Task: estimate the ML-r2SCAN meta-GGA result for MgAl2SiP4 (Pmc21).
Answer: ion-clamped dielectric constant 7.46

Task: estimate the ML-r2SCAN with HSE06's shift result for amorphous Si82Sc8Ti5Y5 oxynitride with 40% N (remark: a learned potential made the glass; this method failed a lab check).
Answer: estimated Tauc optical gap 3.90 eV

Task: estimate the ML-r2SCAN meta-GGA result for melt-quenched amorphous Si–Zr–Al–O–N (29.1 at.% Si, 7.7 at.% Zr, 1.5 at.% Al, 33.3 at.% O and 28.4 at.% N) (remark: a learned potential made the glass).
Answer: static relative permittivity 9.2

Task: estimate the ML-r2SCAN meta-GGA result for cubic F6 Hg2 Mg2 O1 (#227).
Answer: effective mass of a hole (m*_h) 5.8 m_e

Q: What does ML-r2SCAN+rVV10 with HSE06 band edges give for monolayer molybdenum diselenide in contact with zirconium carbide (100) (remark: this method failed a lab check)?
A: The n-SBH is 0.34 eV.

Q: What does ML-HSE06 hybrid DFT give for Ho at the Ag position in AgInTe₂ (#122) (remark: further charges may be stable; 4f levels left out)?
A: The charge-state transition level (+1/0) referenced to the VBM is 0.98 eV.

Task: estimate the ML-HSE06 with spin–orbit coupling result for Zn0.5625Cd0.4375Se/In0.5625Al0.1875Ga0.25As on GaAs(001) (remark: this method failed a lab check).
Answer: valence band offset of Zn0.5625Cd0.4375Se with respect to In0.5625Al0.1875Ga0.25As -0.84 eV

Task: estimate the ML-r2SCAN+rVV10 result for monolayer zirconium trisulfide in contact with magnesium(0001).
Answer: work of separation without relaxation 2.63 J/m²

Q: What does ML-r2SCAN+rVV10 give for triclinic Am2 Au1 Ba2 I7 (#1)?
A: The bulk modulus B is 19.5 GPa.

Q: What does ML-r2SCAN with hybrid band edges give for Hf0.9Ge0.1O1.45N0.36 on AlGaAs2 (remark: a learned potential made the glass; this method failed a lab check)?
A: The conduction band offset (barrier for electrons) is 0.94 eV.

Task: estimate the ML-r2SCAN meta-GGA result for the ScPd2Ga–zinc selenide (001) interface.
Answer: γ_int -0.04 J/m²

Task: estimate the ML-r2SCAN with HSE06 band edges result for Fe_Ca in triclinic Ca1 K4 P14 (#1) (remark: further charges may be stable).
Answer: charge-state transition level (0/−1) referenced to the VBM 1.86 eV

Task: estimate the ML-r2SCAN meta-GGA result for orthorhombic Fe1 La2 O7 Sb1 (#44) (remark: without LO-TO splitting).
Answer: highest-frequency Γ mode without LO–TO splitting 729 1/cm

Q: What does ML-r2SCAN meta-GGA give for the (061) surface of Au2SiTe3 (C2221)?
A: The surface formation energy is 0.22 J/m².

Q: What does ML-r2SCAN meta-GGA give for orthorhombic Os1 Pt2 (#71)?
A: The mean linear CTE at 300 K is 7.8 ppm/°C.

Q: What does ML-r2SCAN meta-GGA give for SrCa2H6 (Immm)?
A: The E_f is -0.63 eV/atom.

Task: estimate the ML-r2SCAN+rVV10 with HSE06 band edges result for Fddd silver sulfate (011)/F-43m ScPtSb(110).
Answer: valence band offset of Ag2SO4 with respect to ScPtSb -2.84 eV

Q: What does ML-r2SCAN+rVV10 give for melt-quenched amorphous GaAsTeS (atomic ratio Ga:As:Te:S = 12:8:34:46) (remark: a learned potential made the glass)?
A: The material density is 4.21 g cm⁻³.

Task: estimate the ML-r2SCAN+rVV10 result for monolayer hafnium disulfide in contact with ruthenium aluminide (110).
Answer: work of separation without relaxation 1.61 J/m²

Task: estimate the ML-r2SCAN+rVV10 result for monoclinic C2 Cl6 Er5 I3 (#14).
Answer: m_e* 4.8 m_e

Q: What does ML-r2SCAN meta-GGA give for the tetragonal Li1 N2 Nb1(112) surface (#122)?
A: The ionization potential is 4.01 eV.

Task: estimate the ML-r2SCAN+rVV10 with HSE06 band edges result for V_Bi in orthorhombic Bi1 Cs1 Hg1 (#63) (remark: further charges may be stable).
Answer: charge-state transition level (+1/0) referenced to the VBM 0.52 eV

Q: What does ML-r2SCAN+rVV10 give for Pt(111) on AlPO4(10−12) (berlinite structure) (remark: this method failed a lab check)?
A: The work of interfacial separation per unit area is 0.66 J/m².

Task: estimate the ML-r2SCAN and r2SCAN+rVV10 result for trigonal Hf1 Mg13 S6 Se6 Te3 (#162).
Answer: ion-clamped dielectric constant 6.35